Throughout this document, values are a machine-learned model's estimates of what the named functional would produce, not calculations or measurements. Some random noise has been added.

Using ML-HSE06, we find that the binding energy (neutral defects, energy released on pairing) for gold replacing germanium paired with cobalt in an interstitial position in zinc blende Si0.5Ge0.5 (an ordered alloy) is 1.04 eV.
For a substitutional vanadium impurity neighboring interstitial Zn in diamond cubic silicon, ML-HSE06 gives the binding energy (positive if they attract) (between neutral defects) as 1.2 eV.
ML-HSE06 puts the binding energy of the complex for neutral pair from neutral constituents (positive means attraction) for a Hf<sub>i</sub>-Cr<sub>Ge</sub> pair in zincblende SiGe (F-43m, long-range-ordered alloy) at 2.2 eV.
We consider a vacancy with three Te and one Al on neighbouring lattice sites in diamond cubic Si (Fd-3m), for which the ML-HSE06 total neutral-cluster binding energy is 9.4 eV.
At the ML-HSE06 level, the E_bind for neutral defects (> 0 is attractive) for S substituting for Ge complexed with Sb substituting for Si in zinc-blende Si0.5Ge0.5 (F-43m, chemically ordered alloy) is about 1.3 eV.
